Estimates, from a fitted model

# ML-estimated band gap [electron volts]; ML-estimated zero-frequency dielectric constant; ML-estimated bulk modulus K [GPa]; ML-estimated shear modulus [GPa]
Y0.77In1.23O3 | 3.8 12.1 163 67
KAuS2 | 1.7 10.2 21.7 10.5
Rb2CuSe2 (Ibam) | 1.8 7.9 21.1 9.4
Nd2SiPb0.95In0.05Se6 | 1.7 23.2 49.1 22.9
Cd2Sn2SbAs2.4P0.6 (C2) | 0.31 17.7 55 22.4
MnMg(GeN2)2 | 2.8 10.0 161 81
Cs3Sb0.26Bi1.74Br9 | 2.5 12.0 12.7 7.1
In0.85Al0.15As | 0.71 14.2 62 30.2
Na2Mg3(La4O7)4 | 5.1 29.9 122 61
LaHgPO | 1.1 27.6 72 31.4
copper selenate (CuSeO4) | 2.7 8.0 54 29.1
CaSr2As2 | 1.7 14.8 38.0 21.9
Rb3B12H12Cl | 5.9 5.1 22.6 12.4
KGdSnTe3.84Se0.16 | 1.1 14.0 18.7 10.1
Ni3Bi0.1As1.9O8 (P21/c) | 3.4 8.1 139 64
Eu4S7 | 1.6 15.3 76 33.6
Rb0.7Cs0.3TmSiS4 | 3.5 10.1 27.4 15.8
RbAsSnSe5 | 1.6 14.3 17.4 9.7
BeS0.01Se0.99 | 3.9 7.5 90 54
AgAs0.8Sb0.2S2 | 1.9 21.8 28.3 11.9
Ba5Sb3 | 0.61 20.0 29.5 15.6
Sr4Yb11O20F | 4.4 18.2 132 64
NaIn(BrO3)4 | 4.8 8.3 24.1 14.5
TlAsH4NO4F | 4.2 8.4 21.9 9.3